Calculated results with some random noise added

| Formula | Space group | System | Method | Remark | Result |
|---|---|---|---|---|---|
| alpha-quartz SiO2 | P3221, #154 | Cu-Zr pair (Cu(i)–Zr(Si)) | approximate DFT-HSE06 | - | association energy ((Zr(Si)-Cu(i))²⁺ from Zr(Si)⁰ + Cu(i)²⁺, energy released on pairing) 0.74 eV |
| ordered ferroelectric HfZrO4 | - | interstitial Mn diffusion, neutral, unpaired electrons: 1 | approximate DFT-HSE06 | If the spin changes on the way, to 3 unpaired electrons, the barrier in r2SCAN could be as low as 1.76 eV; If the spin changes on the way, to 3 unpaired electrons, the barrier in HSE06 could be as low as 1.50 eV | E_m along [1 0 0] 2.66 eV |
| diamond cubic Si | Fd-3m | Ge on Si's site next to a vacancy of Si | approximate DFT-HSE06 | - | (-/0) charge transition level below the CBM 0.45 eV |
| argutite (GeO2) | - | Si-Si pair (Si(Ge)–Si(Ge)) | approximate DFT-HSE06 | - | association energy ((Si(Ge)-Si(Ge))⁰ from Si(Ge)⁰ + Si(Ge)⁰, energy released on pairing) -0.42 eV |
| wurtzite GaN | P63mc | Li on Ga's site next to a vacancy of N | approximate DFT-HSE06 | - | association energy (neutral defects, energy released on pairing) 3.94 eV |
| α-Al2O3 | R-3c, #167 | O-Cl pair (O(i)–Cl(O)) | approximate DFT-HSE06 | at or just beyond a band edge in HSE06 | (3-/-) charge transition level above the VBM 7.89 eV |
| tetragonal rutile SnO2 | - | Sb-Ga pair (Sb(Sn)–Ga(Sn)) | approximate DFT-HSE06 | - | association energy (neutral defects, energy released on pairing) 2.73 eV |
| Se1 Zn1 | - | interstitial Sb diffusion, +3 charge state | approximate DFT-r2SCAN | - | energy barrier for three-dimensional migration 0.13 eV |
| rhombohedral YOF | - | interstitial W diffusion, +6 charge state | approximate DFT-r2SCAN | r2SCAN's barrier changed by -1.82 eV from the smaller supercell to the larger, so it may not be converged in the cell's size; In r2SCAN another form that isn't compact lies up to 0.2 eV below the one that the barrier counts from; In r2SCAN the search met a form with two or more host atoms on other elements' sites, 4.0 eV under the path's top; The r2SCAN search in 96 sites also met a path whose top is at only about 1.3 eV; The lowest form's or the saddle's largest moves, in the smaller cell and then in HSE06, add up to over 0.8 Å, so HSE06's value is less sure | ΔE_m for migration in the (0 0 1) plane 1.58 eV |
| Ge | - | S-C pair (S(Ge)–C(Ge)) | approximate DFT-HSE06 | - | association energy (n-type limit, E_F = E_c, energy released on pairing) 0.78 eV |
| β-Ga2O3 | C2/m, #12 | vacancy-Ti pair (Vac(O)–Ti(Ga)) | approximate DFT-HSE06 | - | association energy ((Ti(Ga)-Vac(O))³⁺ from Ti(Ga)⁺ + Vac(O)²⁺, energy released on pairing) -0.44 eV |
| Al1 N1 | - | interstitial Si diffusion, neutral | approximate DFT-HSE06 | - | ΔE_m for migration in the (0 0 1) plane 0.96 eV |